At the ML-r2SCAN+rVV10 level, the tetragonal InGaSb₂(100) [zincblende (110)]/orthorhombic Zn₂SnO₄(010) [spinel (110)] interface (remark: this method failed a lab check) shows an interfacial work of separation of 1.52 J/m2.
According to ML-r2SCAN+rVV10 with HSE06 band edges, monolayer WS2 on Tl(0001) (remark: this method failed a lab check) has an electron Schottky barrier of 0.28 eV.
At the ML-r2SCAN+rVV10 with HSE06 band edges level, monolayer WS2 on Bi(01-12) (remark: this method failed a lab check) shows an electron Schottky barrier of 0.52 eV.
At the ML-r2SCAN+rVV10 level, the trigonal PbSb₂O₆(101̄1)/tetragonal SnO₂(100) interface (remark: this method failed a lab check) shows an interfacial work of separation of 1.13 J/m2.
According to ML-r2SCAN+rVV10, amorphous C₅₃Si₃₂Nb₁₅ (mass density 3.011 g cm⁻³) (remark: a learned potential made the glass) has an energy of formation from the elements of 0.21 eV/atom.
According to ML-r2SCAN meta-GGA, the Mg₃Lu/amorphous SiO₂ interface (remark: a learned potential made the glass) has a work per unit area to separate the interface without relaxation of 1.52 J/m2.
According to ML-r2SCAN meta-GGA, Ni2Pd9Bi (space group P4/mmm) has a formation energy from the elements of -0.05 eV/atom.
According to an ML model of the study of a defect (r2SCAN+rVV10, against HSE06's band edges, with one trapped carrier's self-interaction removed), Sb on Te's site in CdZn4Te5 (space group P3m1) (remark: further charges may be stable) has a formation energy of the defect with the Fermi level at mid-gap, under growth conditions that favour it of 0.34 eV.
According to ML-r2SCAN meta-GGA, Ce₆VO₁₂ (space group #148) has an estimated VBM–CBM gap of 0.00 eV.
At the ML-HSE06 hybrid DFT level, PdSiS3 (space group Cmmm) shows an optical dielectric constant of 5.95.
According to ML-r2SCAN+rVV10 with HSE06 band edges, tetragonal Ti₄O₅(100)/tetragonal BaHfN₂(001) (remark: this method failed a lab check) has an electron Schottky barrier of 0.16 eV.
According to ML-HSE06 with spin–orbit coupling, Si0.4375Ge0.5625/Si0.125Ge0.875 on Si0.375Ge0.625(001) (remark: this method failed a lab check) has a valence band offset E_v(Si₀.₄₃₇₅Ge₀.₅₆₂₅) − E_v(Si₀.₁₂₅Ge₀.₈₇₅) of -0.31 eV.